Machine-learning estimates, not calculations

Calculations on I4/mmm La2O2Te(101) on Fm-3m SrF2(111) with estimated r²SCAN+rVV10 yield a work of interfacial separation of 0.5 J m-2.